Calculated results with some random noise added

Formula  Space group  Case  Functional  Remark  Result
α-quartz GeO2  P3121  Si on Ge's site next to Y on Ge's site  approximate HSE06  Si_Ge–Y_Ge can rearrange into a lower defect; the host may rearrange around Si_Ge–Y_Ge(+2); Y_Ge can rearrange into a lower defect; the host may rearrange around Y_Ge(+2); a lower state of Y_Ge(+2) may be missing  energy gain upon Si_Ge(0) + Y_Ge(+2) → Si_Ge–Y_Ge(+2) 0 eV
zinc-blende GaAs  -  extra Li atom between lattice sites in the first coordination shell of Si substituting for As  approximate HSE06  -  pair binding energy for a Fermi level at the valence band's top 0.37 eV
zinc-blende AlAs  -  carbon substituting for arsenic paired with a V_As vacancy  approximate HSE06  -  defect-pair binding energy for C_As(-1) + v_As(+3) → C_As–v_As(+2) 1.18 eV
monoclinic Ga2O3  -  Si on the Ga sublattice and one Si atom in place of a host Ga atom side by side  approximate HSE06  -  neutral-state association energy -0.67 eV
α-Al2O3  -  complex of a germanium atom occupying an aluminum site and a vacancy on the aluminum site  approximate HSE06  Ge_Al–v_Al(-4) may not be converged; Ge_Al–v_Al can rearrange into a lower defect; v_Al can rearrange into a lower defect  binding energy (positive if they attract) (Ge_Al(-1) + v_Al(-3) → Ge_Al–v_Al(-4)) -0.18 eV
monoclinic HfO2  P21/c  complex of N substituting for O and Nb substituting for Hf at nearest-neighbour separation  approximate HSE06  -  pair binding energy (N_O(+2) + Nb_Hf(+1) → N_O–Nb_Hf(+3)) -0.22 eV
cubic CdTe  -  As on the Te sublattice and a single Cl atom replacing Te on neighbouring sites  approximate HSE06  the host may rearrange around As_Te–Cl_Te(+2); the host may rearrange around As_Te(+1)  stabilization energy of the pair in As_Te(+1) + Cl_Te(+1) → As_Te–Cl_Te(+2) 0.71 eV
wurtzite AlN  -  C on N's site next to S on N's site  approximate HSE06  -  neutral complex dissociation energy 4.43 eV